Rough figures, taken from calculations and perturbed at random

approximate HSE06 gives Ta in place of one Hf atom in polar orthorhombic HfO2 (Pca21) (remark: some electrons of Ta_Hf(-3) may be the host's own; some electrons of Ta_Hf(-4) may be the host's own) a -3/-4 thermodynamic level (from VBM) of 5.72 eV.
approximate HSE06 predicts that the Ca_Al-Cl_O pair in sapphire (Al2O3) (remark: Ca_Al–Cl_O(-2) has rearranged away from the named sites; the host may rearrange around Ca_Al–Cl_O(-2); at or just beyond a band edge in HSE06) has a transition level above valence band (0/-2) of 8.37 eV.